Crystal, Space group, Functional, Remark, Result
fcc Pt(111) deposited on rhombohedral PtTe(0001), -, ML-r2SCAN+rVV10, this method failed a lab check, work of separation 1.8 J m-2
La2Mg17Ru4, "I-42m, No. 121", ML-r2SCAN meta-GGA, -, plasma energy ħω_p 2.2 eV